Formula	Space group	Case	Functional	Remark	Result
W7Mn7Ta8Hf2Yb2	I4mm, No. 107	-	ML-r2SCAN	-	formation energy -0.01 eV per atom
Al5LaO9	P21/c, No. 14	at 300 K	ML-r2SCAN	-	isotopically pure lattice thermal conductivity 4.0 W/(m K)
MgS1−xSex (x = 0.625)/InAs1−xPx (x = 0.4375) heterojunction, (001) orientation, at the in-plane lattice constant of In0.5Ga0.5As	-	-	ML-HSE06 + spin-orbit coupling	this method failed a lab check	electron barrier from the first layer into the second -1.05 eV
Gd2Hf2O7	Fd-3m	(110) surface	ML-r2SCAN	-	ionization energy 5.49 eV